Machine-learning estimates, not calculations

According to ML-estimated HSE06, the nearest-neighbour pair of one Pt atom in place of a host C atom and the Li_i defect in 4H-SiC has a binding energy (positive if they attract) (between neutral defects) of 2.23 eV.